These calculated values have been blurred a little, so none is exact.

The predicted unrelaxed work of separation for a film of largely disordered Ni₃Pb on a-ZrO₂, interfacial oxygen 7 nm⁻² (remark: a learned potential made the glass), using approximate r2SCAN, is about 2.55 J/m².
The approximate r2SCAN prediction for the unrelaxed work of separation of a film of crystalline Ta₃NbN₄ on a-Al₂O₃, interfacial oxygen 4.5 nm⁻² (remark: a learned potential made the glass) is about 3.67 J/m².
For monolayer WSi2N4 on Nb(110), we find the approximate r2SCAN+rVV10 unrelaxed work of separation to be about 0.07 J/m².
According to approximate r2SCAN, the unrelaxed work of separation for a film of crystalline CdNb on a-ZrO₂, interfacial oxygen 4.5 nm⁻² (remark: a learned potential made the glass) equals 2.87 J/m².
Approximate r2SCAN+rVV10 predicts the unrelaxed work of separation for monolayer SnSe₂/Cu₃Au(111) to be about 1.46 J/m².
Property: unrelaxed work of separation; system: crystalline Zr3TaN4 on amorphous HfO2 (remark: a learned potential made the glass); approximate r2SCAN value: about 1.7 J/m².
Question: For a film of Ti₃Hf on a-SiO₂ (remark: a learned potential made the glass), what is the unrelaxed work of separation in approximate r2SCAN? Answer: 3.86 J/m².
We consider a film of crystalline TiC on a-Al₂O₃, interfacial oxygen 4.5 nm⁻² (remark: a learned potential made the glass), for which the approximate r2SCAN unrelaxed work of separation is about 2.47 J/m².
Turning to a film of crystalline TaW on a-Al₂O₃, interfacial oxygen 4.5 nm⁻² (remark: a learned potential made the glass), the approximate r2SCAN unrelaxed work of separation amounts to about 1.31 J/m².
We report the approximate r2SCAN+rVV10 unrelaxed work of separation for monolayer HfS₂/Ti₂CCl₂ as about 0.30 J/m².
The short answer is that the approximate r2SCAN unrelaxed work of separation for a film of Sb on a-SiO₂ (remark: a learned potential made the glass) is 0.18 J/m².
Approximate r2SCAN+rVV10 unrelaxed work of separation for monolayer GaTe/Ti₂CCl₂: 0.40 J/m².
Checked the approximate r2SCAN unrelaxed work of separation for a film of crystalline TaN on a-HfO₂, interfacial oxygen 4.5 nm⁻² (remark: a learned potential made the glass) and got 3.35 J/m².
For monolayer MoS2 on Tl(0001), the unrelaxed work of separation expected from approximate r2SCAN+rVV10 is about 0.19 J/m².
